Machine-learning estimates, not calculations

Cmcm SrSn (001) on top of Pnma YCuS₂ (100) was studied in ML-estimated r2SCAN+rVV10 (remark: this method failed a lab check: work of separation), where its interface separation energy equals 0.67 J/m^2.
Within ML-estimated r2SCAN+rVV10, Pm3̄m Ti₃AlN (110) on top of I4₁/amd Sn (100) is found to have an interface separation energy of 3.15 J/m^2.
P6₃/mmc CrSb (0001) on top of Im3̄m Ta (110) was studied in ML-estimated r2SCAN+rVV10, where its interface separation energy equals 3.25 J/m^2.
Within ML-estimated r2SCAN+rVV10, Pm-3m ZrRu(110) on I4/mmm Ca4As2O(001) (remark: this method failed a lab check: work of separation) is found to have an interface separation energy of 1.6 J/m^2.
Fm3̄m Pt (110) on top of Pnma SrGd₂O₄ (001) was studied in ML-estimated r2SCAN+rVV10 (remark: this method failed a lab check: work of separation), where its interface separation energy equals 1.83 J/m^2.
R3̄m Y₂C (0001) on top of Fm3̄m YH₂ (110) was studied in ML-estimated r2SCAN+rVV10, where its interface separation energy equals 1.35 J/m^2.
P63/mmc GaSe(0001) on Pnnm Bi2O2S(110) was studied in ML-estimated r2SCAN+rVV10, where its interface separation energy equals 0.26 J/m^2.
Within ML-estimated r2SCAN+rVV10, Fm3̄m ThGe (100) on top of P4/mmm FePt (100) is found to have an interface separation energy of 3.38 J/m^2.
Within ML-estimated r2SCAN+rVV10, Fm3̄m Cu (111) on top of Pm3̄m YMg (100) is found to have an interface separation energy of 2.72 J/m^2.
Within ML-estimated r2SCAN+rVV10, I41/amd Sn(100) on C2/m Ti8Se3(20-1) is found to have an interface separation energy of 3.16 J/m^2.
P6/mmm LaGa₂ (101̄1) on top of P6/mmm LaCu₂ (101̄0) was studied in ML-estimated r2SCAN+rVV10, where its interface separation energy equals 2.4 J/m^2.
Fm-3m Th(100) on P63/mmc Pt2Si3(0001) was studied in ML-estimated r2SCAN+rVV10, where its interface separation energy equals 3.32 J/m^2.
Cmcm InPO4(011) on 4H SiC(11-20) was studied in ML-estimated r2SCAN+rVV10, where its interface separation energy equals 1.43 J/m^2.
P63/mmc Nb2AlC(10-10) on Pm-3m HoRh(110) was studied in ML-estimated r2SCAN+rVV10, where its interface separation energy equals 2.54 J/m^2.
C2/m Sr₂Ru₃O₁₀ (100) on top of R3̄m CuAlO₂ (112̄0) was studied in ML-estimated r2SCAN+rVV10 (remark: this method failed a lab check: work of separation), where its interface separation energy equals 1.15 J/m^2.
P4/mmm BaNb₄O₆ (001) on top of Cmcm ZrSi₂ (010) was studied in ML-estimated r2SCAN+rVV10, where its interface separation energy equals 1.98 J/m^2.